{"compound": "K8MnPb3O8", "space_group": "P21/c", "method": "ML-DFT-r2SCAN", "predicted derivative of the smallest direct gap with respect to ln V [eV]": -0.45}
{"compound": "LaCa3As3", "space_group": "R-3, #148", "method": "ML-r2SCAN+rVV10", "predicted derivative of the smallest direct gap with respect to ln V [eV]": 1.27}
{"compound": "FeAs2Se4", "space_group": "C2/m, #12", "method": "ML-r2SCAN+rVV10", "predicted derivative of the smallest direct gap with respect to ln V [eV]": 0.57}
{"compound": "KLaHBP2O9", "space_group": "P-1, #2", "method": "ML-DFT-r2SCAN", "predicted derivative of the smallest direct gap with respect to ln V [eV]": -4.98}
{"compound": "mullite-type SmMn2O5", "method": "ML-r2SCAN+U", "remark": "4f levels left out", "predicted derivative of the smallest direct gap with respect to ln V [eV]": -1.09}
{"compound": "Zn2Ti7O16", "space_group": "R-3, #148", "method": "ML-DFT-r2SCAN", "predicted derivative of the smallest direct gap with respect to ln V [eV]": -1.78}
{"compound": "Ba2Y2O5", "space_group": "Ima2, #46", "method": "ML-DFT-r2SCAN", "predicted derivative of the smallest direct gap with respect to ln V [eV]": -0.24}
{"compound": "BaVTeO6", "space_group": "P312, #149", "method": "ML-DFT-r2SCAN", "predicted derivative of the smallest direct gap with respect to ln V [eV]": 0.07}